Estimates, from a fitted model

For each compound: ML-estimated linear thermal expansivity [10⁻⁶ K⁻¹]; ML-estimated atomic volume Ω [Å³]
FeLa3O6 | 9.2, 15.41
Cd0.95Te0.05 | 27.4, 22.6
NaSm(SiS3)2 | 14.5, 22.2
NbO0.89N0.7C0.3 | 6.3, 10.80
Ca3P2B | 13.2, 22.5
BaDy2MgO5 | 11.1, 14.06
Y0.95Nd0.05B2 (Fd-3m) | 8.3, 12.28
La3BiO6 | 12.9, 17.41
LiSn2I9 | 30.9, 41.4
Na0.99Fe0.8Ni0.2O2 | 11.1, 11.19
Ti3Si0.68Ge0.32C2 | 9.3, 12.06
Co1.28Fe1.72O4 | 10.0, 10.36
TbB2N2 | 8.5, 10.37
Y2CrBS6 | 11.2, 19.04
Gd1.89Y0.11O3 | 9.0, 15.70
BaCdF4 | 17.6, 16.01
Ca4Zr3PtO12 | 9.6, 12.47
In3Rb3Se20Si7 | 15.9, 28.0
Li0.05Rb0.95SbF6 | 32.3, 16.99
Ga10S6Pb | 14.6, 21.4
TiSeO4 | 14.4, 13.16